Surrogate-model predictions

With ML-predicted r²SCAN+rVV10, we obtain for Pm-3m YbHg (110)/Fm-3m YSb (100) a work of separation of 1.25 J/m².